Machine-learning estimates, not calculations

{"formula": "SiC", "sg": "P63mc", "case": "Ba migration by the vacancy mechanism, 4H, on Si's site, paired with a vacancy of Si, charge 0", "xc": "surrogate HSE06", "hopping barrier for long-range diffusion [eV]": 5.19}